Approximate values from a learned model for possibly hypothetical materials (not simulated directly)

| formula | space group | system | method | remark | result |
|---|---|---|---|---|---|
| Sr2SeS | R3m, no. 160 | lithium incorporated on the strontium sublattice (Li_Sr) | ML-HSE | further charges may be stable | (0/−1) defect level above the top of the valence band 0.48 eV |
| L21 Co2HfGa | - | - | ML-r²SCAN | - | Drude plasma frequency 4.00 eV |
| MgNb4S8 | F-43m, no. 216 | - | ML-r²SCAN | - | estimated bandgap 0.00 eV |
| SnS (tin(II) sulfide) | Pnma, no. 62 | chromium incorporated on the tin sublattice (Cr_Sn) | ML-r2SCAN+rVV10 with HSE06 band edges | further charges may be stable | (+1/0) defect level above the top of the valence band 0.16 eV |